# Approximate values from a learned model (not first-principles results)

Within ML-r2SCAN meta-GGA, a (110)-oriented PtZnAl surface (space group F-43m, no. 216) is found to have a γ_surf of 1.25 J/m2.

Within ML-r2SCAN meta-GGA, a (10-2)-oriented Zr₄Ta₄N₁₁ surface (space group P-1, no. 2) is found to have a γ_surf of 1.40 J/m2.

a Hg₀.₆₈₇₅Cd₀.₃₁₂₅Te/Cd₀.₆₈₇₅Mg₀.₃₁₂₅Te heterostructure, strained to CdTe (001) was studied in ML-HSE06 with spin–orbit coupling (remark: this method failed a lab check), where its CBM of the second layer relative to the first layer equals 1.11 eV.

Zn6CdTeAs2Se3 (space group P-1) was studied in ML-r2SCAN+rVV10, where its m_e* equals 0.112 m_e.

Fe14Sc4Se5 (space group P321) was studied in ML-r2SCAN meta-GGA, where its predicted bandgap energy equals 0.00 eV.

a film of BiVO₄(010) (C2/c) on LiCl(100) (Fm-3m) was studied in ML-r2SCAN+rVV10 with HSE06 band edges, where its VBM of the film relative to the substrate equals 0.16 eV.

Ir₂P(100) (Fm-3m)/NaCl(100) (Fm-3m), coincidence cell 2 was studied in ML-r2SCAN+rVV10 (remark: this method failed a lab check), where its work of separation (WoS) equals 0.69 J/m2.

amorphous In₀.₈₇Sn₀.₀₈Al₀.₀₅O₁.₅₄ was studied in ML-r2SCAN+rVV10 (remark: a learned potential made the glass), where its mass per unit volume equals 6.73 g cm⁻³.

O vacancy migration in Ni₃SnO₅ (space group P3, no. 143) (ion charge: -2, path: the easiest) was studied in ML-r2SCAN on a learned potential's paths, where its barrier height for migration equals 1.18 eV.

Within ML-r2SCAN and r2SCAN+rVV10, Zn₂ThS₆ (space group P4₂/nmc, no. 137) is found to have a low-frequency dielectric constant of 11.5.

Within ML-r2SCAN meta-GGA, a (11-1)-oriented BiTaO₄ surface (space group C2/c, no. 15) is found to have an IP of 5.82 eV.

CdAs₂(100) (I4₁22)/SiO₂(10-11) (P3₂21), coincidence cell 2 was studied in ML-r2SCAN+rVV10 (remark: this method failed a lab check), where its work of separation (WoS) equals 1.53 J/m2.